## cubic Fe4N(100) on rhombohedral Ga2O3(0001)
ML-r2SCAN+rVV10 with HSE06 band edges results
remark: this method failed a lab check
Schottky barrier to the conduction band: 0.95 eV

## crystalline ZrMoN2 electrode on amorphous ZrO2
ML-r2SCAN meta-GGA results
remark: a learned potential made the glass
work of separation with slabs frozen at the interface geometry: 2.73 J/m²

## La8Np12Be2Zn3Te9Se6 (space group P21/m, monoclinic)
ML-r2SCAN meta-GGA results
shear modulus: 32.8 GPa

## Ni4Pd3Se5 (space group R3, rhombohedral), (10-11) surface
ML-RPBE results
DFT-RPBE adsorption energy E_ads of N: 1.83 eV

## Li2Ge2TeSe2 (space group R-3m)
ML-r2SCAN+rVV10 results
remark: without LO-TO splitting
highest optical phonon frequency at Γ: 330 cm^-1

## interface of Ge with GaAsSb (50% Sb) on GaAs0.34P0.66(110)
ML-HSE06 + SOC results
remark: this method failed a lab check
ΔE_v (Ge relative to GaAs0.5Sb0.5): -0.05 eV

## amorphous Sr38Si30Y25Ti7 oxynitride with 25% N
ML-HSE06 hybrid DFT results
remark: a learned potential made the glass
predicted band gap E_g including band-tail states: 3.70 eV

## Fm-3m LaMg3(111) on Pm-3m LaAlO3(110)
ML-r2SCAN+rVV10 with HSE06 band edges results
remark: this method failed a lab check
Schottky barrier to the conduction band: 0.43 eV

## Si22H24In4O8 (space group Pmm2, orthorhombic)
ML-r2SCAN+rVV10 results
average electron effective mass: 0.84 mₑ

## Na4Au2BiSb (space group Amm2, orthorhombic)
ML-r2SCAN meta-GGA results
shear modulus: 12.9 GPa

## Na3LaSe3 (space group R3c, rhombohedral)
ML-r2SCAN meta-GGA results
high-frequency dielectric constant ε_∞ (r2SCAN): 5.01

## Tb4Mg15Sc18Zn3Cd14 (space group Cm)
ML-r2SCAN meta-GGA results
incompressibility: 59 GPa

## interface of SrSnO3 with CaSnO3 on NaNbO3(001)
an ML model of a dielectric-dependent hybrid + SOC results
remark: this method failed a lab check
ΔE_c (CaSnO3 relative to SrSnO3): 0.39 eV

## cubic Nb3Ge(100) on tetragonal Bi2OS2(001)
ML-r2SCAN+rVV10 with HSE06 band edges results
remark: this method failed a lab check
Schottky barrier to the conduction band: -0.29 eV

## ErCoAg2 (space group Cmcm), (131) surface
an ML model of the study of adsorption in HSE06 (starting from r2SCAN's structures) results
E_ads(S) from HSE06: -2.46 eV

## InSnO2 (space group R-3m, rhombohedral)
ML-r2SCAN+rVV10 results
formation energy per atom: -1.44 eV atom⁻¹

## Ni3Sb on β-Ga2O3(-201)
ML-r2SCAN with HSE06 band edges results
remark: this method failed a lab check
Schottky barrier to the conduction band: 0.74 eV

## NbPd6Sn (space group P4/mmm, tetragonal)
ML-r2SCAN meta-GGA results
ω_p: 3.03 eV

## BiTiSbO6 (space group P312, trigonal)
ML-r2SCAN meta-GGA results
remark: without LO-TO splitting
highest optical phonon frequency at Γ: 688 cm^-1

## LaIr2Si2 (space group I4/mmm), Ir and Si on each other's sites, charge: 0
ML-r2SCAN meta-GGA results
antisite pair formation energy (nearby sites): 3.29 eV

## film of monoclinic Sr2B2O5(101) on tetragonal Ba2ZnN2(001)
ML-r2SCAN+rVV10 with HSE06 band edges results
ΔE_v (Sr2B2O5 relative to Ba2ZnN2): -3.72 eV

## Ti8Pd3RhN4 (space group P-4n2, tetragonal)
ML-r2SCAN meta-GGA results
shear modulus: 86 GPa

## potassium tetrahydridozincate (space group Pnma, orthorhombic)
ML-r2SCAN meta-GGA results
optical permittivity ε_opt: 2.86

## TiFePd6 (space group P4/mmm, tetragonal)
ML-r2SCAN meta-GGA results
shear modulus: 79 GPa